These calculated values have been blurred a little, so none is exact

The Al_Hf–Sr_Hf complex in monoclinic HfO2 was studied in approximate HSE06 (remark: the host may rearrange around Al_Hf–Sr_Hf(-1); the host may rearrange around Sr_Hf(0)), where its complex binding energy ((Al_Hf–Sr_Hf)^- formed from Al_Hf^- + Sr_Hf^0, > 0 is attractive) equals 1.31 eV.